We used a machine-learned model to estimate what the named method would give for every value below; these are not calculations or measurements. Some random noise has been added.

Checked the ML-estimated r2SCAN relaxed adhesion energy (work per area to split the interface, minimized over which surface keeps the impurity) for the Ru(0001)/C-terminated W2C(110) (ζ-Fe2N type) interface with Al at 0.16 monolayer coverage (remark: not checked against measurements) and got 3.11 J/m².
Next is Pt-terminated PtCoO2(0001) (delafossite type) covered first with C at an areal density of 12.5 nm^-2 and then with Co(0001) (remark: not checked against measurements), where ML-estimated r2SCAN puts the work of adhesion (energy per area to part the interface into relaxed surfaces, leaving the impurity where the energy is lower) at 4.9 J/m².
In ML-estimated HSE06, the interstitial-to-cluster binding energy associated with an extra Ru atom between lattice sites trapped by a monovacancy with four Ga substituted in its first shell in germanium (remark: all defects neutral) is about 2.8 eV.
In this work, the interfacial segregation energy (energy at the preferred interface site, taking the semiconductor interior as zero) for substitutional Sb placed at the W-on-Si(110) interface (remark: an idealized interface) at the ML-estimated r2SCAN level is -1.10 eV.
Checked the ML-estimated r2SCAN segregation energy per atom (most stable interface position minus a position inside the semiconductor) for one Sb atom in place of a host Si atom at the interface of amorphous Tm0.7Al0.3O0.91N0.39 on SiGe3(001) (remark: an idealized interface; a learned potential made the glass) and got -1.6 eV.
ML-estimated r2SCAN puts the work of separation after relaxation for a film of Au(111) on NbN(001) (rock salt type) with H at a coverage of 0.62 ML at the interface (remark: not checked against measurements) at 0.66 J/m².
ML-estimated r2SCAN | Cr(110) in contact with Ta2C(01-11) (anti-CdI2 type) across an interface containing 8.0 atoms of H per square nanometre (remark: not checked against measurements) | work of separation | about 3.5 J/m²
According to ML-estimated r2SCAN+rVV10, the work of separation (relaxed separated slabs minus the joined interface, per unit area, with the impurity on its preferred side) for an overlayer of Cr(110) on Y2SiO5(001) (X2 oxyorthosilicate type) with Al at a dose of 2.8e14 cm^-2 at the buried interface (remark: this method failed a lab check: a work of adhesion's change between two substrates) equals 2.2 J/m².
Note on the arsenic-arsenic pair (As_O–As_O) in ordered Hf0.5Zr0.5O2 (Pc, ordered mixed crystal): E_bind (neutral defects, energy cost of separating the pair) with ML-estimated HSE06 is 1.8 eV.
ML-estimated HSE06 | the Ba–Ba complex (Ba_Si–Ba_Ge) in zinc blende SiGe (#216, atomically ordered alloy) | pairing energy (positive means attraction) for neutral pair from neutral constituents | about 2.4 eV
This section concerns an aluminum interstitial paired with an iron interstitial (Al_i–Fe_i) in zinc-blende SiGe (F-43m, no. 216, an ordered alloy), whose binding energy (positive if they attract) (between neutral defects) in ML-estimated HSE06 is about 1.3 eV.
For the Er3Si5/Si(110) heterointerface hosting a single Co interstitial (remark: an idealized interface), the ML-estimated r2SCAN interface segregation energy is -2.0 eV.
Property: relaxed work of adhesion; system: Ag(111) on B-terminated TaB2(0001) (aluminium diboride type) with 1.2e15 atoms/cm² of Zr where the two meet (remark: this method has passed no lab check, and failed one on pairs that react); ML-estimated r2SCAN+rVV10 value: about 3.7 J/m².
For a defect pair of cobalt incorporated on the germanium sublattice and interstitial silver in zinc-blende Si₀.₅Ge₀.₅ (atomically ordered alloy), the ML-estimated HSE06 binding energy E_b (neutral pair from neutral constituents, energy released on pairing) is 2.1 eV.
With exchange and correlation described by ML-estimated r2SCAN+rVV10, the relaxed separation work (lower of the values for leaving the impurity on the film or on the substrate) for Ni(111) in contact with Bi2O3(-101) (bismite type) across an interface containing 1.2e15 C atoms per square centimetre (remark: this method failed a lab check: a work of adhesion's change between two substrates) is 1.2 J/m².
The entry for the Sb-on-Si substitution at the SiGe(110) face beneath a layer of Na (bcc) (remark: an idealized interface) records the ML-estimated r2SCAN segregation energy per dopant atom as -1.91 eV.
